Pu6CuO12 (R-3), (0001) surface / ML-r2SCAN meta-GGA / vacuum work function 4.42 eV